Estimates, from a fitted model

Columns: ML-estimated longitudinal acoustic velocity [mm/μs]; ML-estimated formation enthalpy per atom [eV/atom]
MnN$_{2}$Sn = 6.4, -0.25
Ba$_{0.01}$Mg$_{2.99}$Sb$_{2}$ = 3.88, -0.49
Eu$_{0.32}$Sr$_{0.68}$CuSb = 3.87, -0.76
CdInSe$_{3}$Tl (space group No. 216) = 2.71, -0.58
Ca$_{2}$Si$_{0.79}$Ge$_{0.2}$Sb$_{0.0094}$P$_{0.0006}$ = 5.4, -0.59
Ni$_{2}$RuSb$_{2}$Zn = 4.83, -0.26
CaLi$_{4}$O$_{6}$W = 5.9, -2.5
MnRu0.95Ir0.05As = 5.2, -0.34
BMnOTa = 6.0, -1.4
Ba$_{0.42}$Ni$_{4}$Sb$_{4.82}$Sn$_{7.18}$ = 4.23, -0.27
AlNZr$_{2}$ = 7.0, -1.2
CrSnTe3 = 2.83, -0.31
Ca$_{0.74}$Fe$_{0.0612}$Sr$_{0.1188}$Mg$_{0.08}$Al$_{1.99}$O$_{4}$ (space group No. 227) = 8.7, -3.4